crystal	symmetry	system	method	remark	result
Be2InGa4AgSe10	P-1, no. 2	-	ML-r2SCAN meta-GGA	-	enthalpy of formation -0.70 eV atom⁻¹
CaSc2Ga9	P4/mmm, no. 123	-	ML-r2SCAN meta-GGA	-	bulk modulus B 71 GPa
Cr3SSe2	R-3m, no. 166	-	ML-r2SCAN+rVV10	-	estimated electronic band gap 0.00 eV
Sc5Mn3Ga3Ir2Rh	Cmmm, no. 65	(001) surface plane	an ML model of the study of adsorption in HSE06+D4 (starting from r2SCAN's structures)	-	H adsorption energy (HSE06+D4) -0.96 eV
amorphous Zr60N40 at 2.450 g/cm³	-	-	ML-r2SCAN+rVV10	a learned potential made the glass	modulus of elasticity in tension 178 GPa
Mn	I-43m, no. 217	dilute limit of Nb doping	ML-r2SCAN meta-GGA	-	enthalpy of solution from the pure element -0.26 eV
ScRh/Si(110) Schottky junction	-	-	ML-r2SCAN with HSE06 band edges	this method failed a lab check	n-type Schottky barrier height 0.36 eV
Pd2Ag8Au	C2/m, no. 12	-	ML-r2SCAN meta-GGA	-	ωp 6.87 eV